# Neural-network predictions for real and hypothetical materials (not simulated directly)

Calculations on monolayer SnSe on PdTe2 with ML-r2SCAN+rVV10 with HSE06 band edges (remark: this method failed a lab check) yield an n-type SBH of 1.1 eV.
With ML-r2SCAN+U, we obtain for the (101) surface of Ni3TiO5 in P-1 (from the bulk band edges) an ionisation energy of 5.7 eV.
With ML-r2SCAN with HSE06's shift, we obtain for amorphous Hf41Al35Y24 oxide (remark: a learned potential made the glass; this method failed a lab check) an estimated Tauc-plot optical bandgap of 5.7 eV.
Calculations on Fd-3m HfW2(100) on P63/mmc MoSe2(0001) with ML-r2SCAN+rVV10 (remark: this method failed a lab check) yield a work of separation per unit area of 1.8 J/m^2.
With ML-r²SCAN, we obtain for TmInMg in P63/mmc a plasma frequency of 4.0 eV.
Calculations on cubic perovskite KPaO3 with ML-r2SCAN+rVV10 yield an estimated energy band gap of 3.4 eV.
With ML-r²SCAN, we obtain for Ni5GeAs in Cmc2_1 a plasma frequency of 3.2 eV.
With ML-r²SCAN, we obtain for Ta4Ru5 in I4/mmm a shear modulus μ of 89 GPa.
Calculations on the a-HfO2–largely disordered HfPt interface with ML-r²SCAN (remark: a learned potential made the glass; this method failed a lab check) yield an effective gate work function φm,eff of 3.6 eV.
Calculations on Rb5CoSe4 in Cmc2_1 with ML-r2SCAN+rVV10 yield an incompressibility of 18 GPa.
Calculations on CaAlC2 in P-1 with ML-r²SCAN yield an estimated energy band gap of 0.0 eV.
Calculations on the Zn0.75Mg0.25S0.0625Te0.9375/InGaAs (62.5% In) heterojunction, coherently strained to (110)-oriented InAs with ML-HSE06+SOC (remark: this method failed a lab check) yield a conduction band step from Zn0.75Mg0.25S0.0625Te0.9375 to In0.625Ga0.375As of -1.6 eV.
With ML-r2SCAN+rVV10 with HSE06 band edges, we obtain for a Zr5Ge3 (10-10) [P6_3/mcm] contact on BNO4 (100) [I-4] (remark: this method failed a lab check) an n-type SBH of 1.7 eV.
Calculations on the TiSe2–ML BiOI interface with ML-r2SCAN+rVV10 with HSE06 band edges (remark: this method failed a lab check) yield an n-type SBH of 0.6 eV.
With ML-r2SCAN+rVV10, we obtain for Na2Ge2Se5 in Cmcm an electron band mass of 0.7 m₀.
Calculations on Ni on Ta's site in Sr2GaTaO6 in I4/m (in the growth that favours it most) with ML-r2SCAN with HSE06 band edges (remark: further charges may be stable) yield a defect formation energy E^f for a mid-gap Fermi level of -0.3 eV.
Calculations on a neutral As vacancy in NaMgAlAs2 in P2/m (As-rich) with ML-r²SCAN yield a formation enthalpy of 3.6 eV.
Calculations on YBiCo2Se5 in Cmcm with ML-r2SCAN+rVV10 yield a mh* of 1.2 m₀.
With ML-r²SCAN, we obtain for the (100) surface plane of Sr2Ge5N8 in Pmn2_1 an ionisation energy of 5.0 eV.
With ML-r²SCAN, we obtain for PtS2 in Pnma an average lattice thermal conductivity κL at 300 K without isotope scattering (Boltzmann transport equation, r2SCAN) of 54 W m⁻¹ K⁻¹.
Calculations on ordered K0.125Na0.875AlSiO4 in P1 with ML-r²SCAN yield an ε_inf of 2.3.
Calculations on the PbHfO3/Sr0.5Ca0.5HfO3 heterojunction, coherently strained to (001)-oriented SrTiO3 with an ML model of a dielectric-dependent hybrid+SOC (remark: this method failed a lab check) yield a conduction band step from PbHfO3 to Sr0.5Ca0.5HfO3 of 2.2 eV.
With ML-r2SCAN+rVV10, we obtain for the (11-3) surface plane of BaBiBSe4 in P2_1/m an ionisation energy of 5.1 eV.
With ML-r²SCAN, we obtain for the (10-14) surface plane of ordered SrTe0.5S0.5 in R-3m an ionisation energy of 4.4 eV.
With ML-r²SCAN, we obtain for cubic double perovskite strontium aluminum niobate a mh* of 1.7 m₀.
Calculations on NaLaPoSeO6 in P2_1/c with ML-r²SCAN yield an estimated energy band gap of 3.0 eV.
With ML-r²SCAN, we obtain for Sc4Ti2Se5S5 in Fddd an electron band mass of 0.7 m₀.
Calculations on a Fe-on-N substitution in aluminium nitride in P6_3mc with ML-r2SCAN with HSE06 band edges (remark: further charges may be stable) yield a charge-state transition level (+1/0) referenced to the VBM of 2.4 eV.
With ML-r2SCAN with HSE06's shift, we obtain for amorphous germanium silicon oxynitride (Si/(Ge+Si) = 0.1, N/(N+O) = 0.49) (remark: a learned potential made the glass; this method failed a lab check) an estimated Tauc-plot optical bandgap of 3.4 eV.
Calculations on Li4AgF5 in C2/m with ML-r²SCAN yield an electron band mass of 0.8 m₀.
Calculations on the CuAl (001) [C2/m]/RuSi (100) [P2_13] interface with ML-r2SCAN+rVV10 (remark: this method failed a lab check) yield a work of separation per unit area of 3.4 J/m^2.
With ML-r²SCAN, we obtain for the (110) surface of Ni2CoO6 in Pnnm a vacuum work function of 6.9 eV.